Estimates, from a fitted model

Each compound, then its ML-estimated atomic volume [Å³]
GdMo6S8, 18.07
potassium tetrabromogallate, 34.3
CaSr2BrF5, 16.86
LaNiAl, 20.4
H3Pr, 10.88
Sr3Co2Br2O5, 16.34
Cd0.8Co0.2H5C4N3O6, 10.86
PdP, 15.45
V2Se3O14, 13.55
GdTeBi2, 30.6
CuH5S2C3, 12.15
TeSO2Cl4F6, 19.52
NiReBC, 9.27
AgIn(GeO3)2, 13.04
Ba2Y0.9Sc0.1NbCe0.016O6.032, 14.90
MgNiP2O7, 10.63